compound & symmetry & functional & result \\
\hline
Ba4As2Te & I-42d & ML-r²SCAN & elastic stiffness C13 15 GPa \\
TbAs(100) (Fm$\bar{3}$m) on a BaTe(100) (Fm$\bar{3}$m) substrate & - & ML-r²SCAN+rVV10 & potential step due to the interface dipole 0.52 eV \\